CaGe on GaN(0001) was studied in ML-DFT-r2SCAN, where its interface energy equals 1.21 J/m^2.
Within ML-DFT-r2SCAN, BeAu/Ge(100) is found to have an interface energy of 0.88 J/m^2.
Within ML-DFT-r2SCAN, Ag on AlGaN2(0001) is found to have an interface energy of 1.66 J/m^2.
TiAl on c-BN(001) was studied in ML-DFT-r2SCAN, where its interface energy equals 2.13 J/m^2.